ML estimates for possibly hypothetical materials (not simulated directly).

- tantalum pentoxide (space group No. 8): ML-r2SCAN electronic contribution to the dielectric constant from r2SCAN 4.7
- I4/mmm In(110)/F-43m CdTe(110) junction: ML-r²SCAN+rVV10 (remark: this method failed a lab check) separation work 0.5 J/m²
- Co4Ga3Ge3 (space group I4/m): ML-r2SCAN ΔEf 0.0 eV per atom
- 58BaO–24SiO2–18WO3 glass (mol%): ML-r²SCAN with HSE06's shift (remark: a learned potential made the glass; this method failed a lab check) estimated Tauc gap energy ET 4.8 eV